Values estimated by a neural network for real and hypothetical materials

## Mg3NbO5 (space group P-1)
ML-r2SCAN and HSE06 results
static permittivity: 15.2

## P-3m1 SrMg2Bi2(0001) on R-3m RbSmS2(11-20), fit 2
ML-r2SCAN+rVV10 with HSE06 band edges results
remark: 4f levels left out
valence offset (film less substrate): 2.65 eV

## Cr3Pd on amorphous HfSiO4
ML-DFT (r2SCAN) results
remark: a learned potential made the glass; this method failed a lab check
effective work function: 4.37 eV

## amorphous Si62C31H7 at 2.501 g/cm³
ML-DFT (r2SCAN) results
remark: a learned potential made the glass
static dielectric constant: 15.1

## CaHf(SeO4)3 (space group R3c)
ML-DFT (r2SCAN) results
mean electron mass: 0.76 m_e

## Cmcm CrB(010) on a Cm InGa3N4(010) [wurtzite (11-20)] substrate
ML-r2SCAN+rVV10 results
remark: this method failed a lab check
work of separation: 3.14 J/m²

## Fm-3m ErSb(100) on an I4/mcm Zr2Ni(110) substrate
ML-r2SCAN+rVV10 results
remark: this method failed a lab check
work of separation: 2.17 J/m²

## CaLuZr8Si7 (space group I4/mmm)
ML-DFT (r2SCAN) results
energy of formation: -0.81 eV/atom